* ordered CdGeAs1.5P0.5 (C2), Sb incorporated on the Ge sublattice (Sb_{Ge}): ML-DD-RSH-CAM (remark: further charges may be stable) ε(0/+1) − Ev 0.9 eV
* monolayer WSSe (Se side down)/Ir(100): ML-r²SCAN+rVV10 unrelaxed separation energy per unit area 1.4 J/m^2
* ThNH (Pnma): ML-DFT-r2SCAN estimated Eg 2.3 eV
* KLuCl4 (Cmmm), (110) slab: ML-DFT-r2SCAN ionization energy 7.3 eV
* BaI2F4 (Fddd), (100) slab: ML-DFT-r2SCAN surface formation energy 0.1 J/m^2
* Ba6NiS5 (C2/m): ML-r²SCAN+rVV10 shear modulus 24 GPa
* PbHfO3/PbTiO3 heterojunction, coherently strained to (001)-oriented KTa0.75Sb0.25O3: an ML model of a dielectric-dependent hybrid+SOC (remark: this method failed a lab check) VBM of PbHfO3 relative to PbTiO3 -0.3 eV
* RhPtAl2 (Cmcm): ML-DFT-r2SCAN shear modulus 75 GPa
* CaSnO3/Ca0.5Pb0.5ZrO3 on KTaO3(001): an ML model of a dielectric-dependent hybrid+SOC (remark: this method failed a lab check) CBM of Ca0.5Pb0.5ZrO3 relative to CaSnO3 1.4 eV
* ordered In0.125Sc0.875N (Cm), pair of Sc_In and In_Sc antisite defects, charge: 0: ML-DFT-r2SCAN energy cost of swapping two nearby atoms -0.3 eV
* Ga2BNb3O12 (P63/m), (0001) slab: ML-DFT-r2SCAN ionization energy 7.5 eV
* Sc3Au4Si4 (Immm), (103) slab: ML-RPBE adsorption energy of atomic oxygen at the GGA-RPBE level -1.6 eV
* amorphous 56B2O3·28Sc2O3·16Bi2O3: ML-r²SCAN+rVV10 (remark: a learned potential made the glass) ρ 4.1 g/cc
* amorphous In84Zn10Si6 oxide: ML-r²SCAN+rVV10 (remark: a learned potential made the glass) modulus of elasticity in tension 105 GPa
* Sm2MgPdO6 (P21/c), (010) surface: an ML model of the study of adsorption in HSE06+D4 (starting from r²SCAN's structures) adsorption energy E_ads of H2O calculated using HSE06 with the D4 dispersion correction -1.5 eV
* BiNiIn2Te6 (P-3): ML-DFT-HSE06 estimated Eg 0.0 eV
* GeRuPbO6 (P-31m), (10-11) slab, from the bulk band edges: ML-DFT-HSE06 ionization energy 6.8 eV
* amorphous As24Ga66Se10: ML-DFT-HSE06 (remark: a learned potential made the glass) estimated band gap excluding tail states 1.9 eV
* Ta(110) in contact with fluorite-structured PbF2(110): ML-r²SCAN+rVV10 with HSE06 band edges Schottky barrier Φn 2.2 eV
* amorphous 57La2O3·43Al2O3: ML-r²SCAN+rVV10 (remark: a learned potential made the glass) energy of formation from the elements -3.5 eV per atom
* Y5Pt2 (C2/c), neutral Y vacancy, Y-rich: ML-DFT-r2SCAN ΔEf 2.0 eV
* tetragonal Ag2ZnSnS4(001)/hexagonal GaN(0001)A: ML-r²SCAN+rVV10 (remark: this method failed a lab check) work of separation 1.7 J/m^2
* Li2PdTeO6 (P-31c): ML-DFT-HSE06 estimated Eg 3.6 eV
* In0.4375Ga0.5625As0.25P0.75/In0.625Ga0.375As0.5P0.5 heterojunction, coherently strained to (110)-oriented GaAs: ML-HSE06+SOC (remark: this method failed a lab check) VBM of In0.4375Ga0.5625As0.25P0.75 relative to In0.625Ga0.375As0.5P0.5 -0.3 eV